Formula & Symmetry & Functional & Vibrational free energy at 600 K [meV atom⁻¹] \\
\hline
Ca2LaYAg2S6 & P1 & ML-DFT (r2SCAN) & -168 \\
CaSb2F12 & C2 & ML-r2SCAN+rVV10 & -92 \\
Na2Y5B8 & P-3m1 & ML-DFT (r2SCAN) & -51 \\
Ca3Mg3Cd2S8 & Pmn2_1 & ML-DFT (r2SCAN) & -132 \\
Ca3Fe2P4 & C2/m & ML-DFT (r2SCAN) & -115 \\
Yb3Mg12V3Pt17 & P-6m2 & ML-DFT (r2SCAN) & -174 \\
BiMgCrO5 & P2_1/c & ML-r2SCAN+U & -55 \\
BaI2 (barium diiodide) & P-1 & ML-DFT (r2SCAN) & -297 \\
BeGaOSe & I2_12_12_1 & ML-r2SCAN+rVV10 & -64 \\
Cs4CdBr6 & R-3c & ML-r2SCAN+rVV10 & -284 \\
Cr3Si4O12 & P2_1 & ML-r2SCAN+U & 13 \\
Ca2MgUO6 & P2_1/c & ML-DFT (r2SCAN) & -59 \\